Estimates for ideal, clean interfaces

We ran surrogate r2SCAN+rVV10 on P63/mmc Pt2B(0001) on R-3 SbI3(01-12) (remark: this method failed a lab check: work of separation) and found that its work of separation is 1.1 J/m^2.

When the ZrSi$_2$(001)–Fe(110) interface is calculated with surrogate r2SCAN+rVV10 (remark: this method has passed no lab check, and failed one on pairs that react), the work of separation is 3.7 J/m^2.